compound, space group, case, functional, remark, result
Cs1 Li1 Rb2 S8 W2, "P3̄m1, #164", -, ML-HSE06+D3, -, formation energy -1.04 eV per atom
Fe1 Te2 V1, "P3m1, #156", -, ML-r2SCAN+rVV10, -, plasma frequency 1.61 eV
Dy1 Ti1, "P6̄m2, #187", (101̄2) surface plane, ML-r²SCAN, -, surface energy 1.23 J/m²
Fe2 Mg2 O1 Te3, "P4̄m2, #115", -, ML-r²SCAN, without LO-TO splitting, highest zone-center phonon frequency 415 cm⁻¹